# A fitted model's guesses for real and hypothetical materials

With ML-PBEsol + spin-orbit coupling, we obtain for Pt2Ni (P-3m1) a bulk resistivity at room temperature of 6.0 μΩ cm.

With ML-r2SCAN, we obtain for a dilute Cu impurity in Ir (Fm-3m) a solution enthalpy referenced to the pure solute element of 0.48 eV.

Calculations on the interface between largely disordered HfPb and amorphous ZrO2 with ML-r2SCAN (remark: a learned potential made the glass) yield an unrelaxed work of adhesion of 2.46 J m⁻².

Calculations on In0.3125Ga0.6875As0.75Sb0.25/In0.875Ga0.125As0.0625P0.9375 on InP(001) with ML-HSE06 + spin-orbit coupling (remark: this method failed a lab check) yield an Ev(In0.3125Ga0.6875As0.75Sb0.25) - Ev(In0.875Ga0.125As0.0625P0.9375) of 0.64 eV.

Calculations on Zr6RhPd (R-3) with ML-r2SCAN yield an E_form of -0.34 eV atom⁻¹.

Calculations on the interface of Ga0.375In0.625As with GaSb on a (001) In0.625Al0.375As substrate with ML-HSE06 + spin-orbit coupling (remark: this method failed a lab check) yield an Ec(GaSb) - Ec(In0.625Ga0.375As) of 0.96 eV.

Calculations on ZrSe5 (Cmcm) with ML-vdW-DF-cx yield a predicted band gap Eg of 0.00 eV.

With ML-r2SCAN, we obtain for the (12-38) surface of Hf5WOs2 (R-3m) a work function Φ of 3.62 eV.

With ML-r²SCAN+rVV10, we obtain for a neutral missing Ca atom in MgCa3Te4 (Cmmm) (Ca-rich chemical potentials) an energy of formation of 5.61 eV.

Calculations on Rh3Hg3Hf6Y2Na2 (I4mm) with ML-PBEsol yield a bulk modulus of 62 GPa.

With an ML model of the study of a defect (r²SCAN, against HSE06's band edges), we obtain for interstitial Pt in Sc2TiO5 (Cmc21) (remark: further charges may be stable) an energy of formation of the defect with the Fermi energy at the gap centre, in the growth limit that favours it of 2.37 eV.

With ML-r²SCAN with HSE06 band edges, we obtain for a missing O atom in Ca2O3 (P2_1/c) (defect formation energy minimized over growth conditions) (remark: further charges may be stable) an energy of defect formation with the Fermi level at the gap centre of 0.38 eV.

Calculations on CuGdEuO4 (I4mm) with ML-r²SCAN+U+rVV10 yield a predicted band gap Eg of 0.54 eV.

With ML-r2SCAN, we obtain for Zr3Sc3Sb2As6Pd4 (P1) a predicted band gap Eg of 0.00 eV.

Calculations on the (110) surface plane of sinoite (Si2ON2) with ML-r2SCAN yield an E_surf of 2.08 J m⁻².

With ML-r2SCAN, we obtain for Nb2LaSrO8 (I-4) a predicted band gap Eg of 0.00 eV.